Estimates, from a fitted model

Each compound, then its ML-estimated bulk modulus [GPa]
Tb2FeC4: 151
P2Se2O9: 43.3
Ca3As2: 44.5
PtNiGa: 200
WO2.35F0.65: 112
TeV2: 78
AgCF3TeO3: 23.6
MnAsN4: 72
Ga50N2: 62
V2Mg0.606Al19.594: 92
Re2O: 340
La5CuTmO10: 126
Zn0.95Sn0.05: 73
CoBrO: 32.1
Tl1.5Cd0.5Mn2O7: 195
Cs2Se: 13.8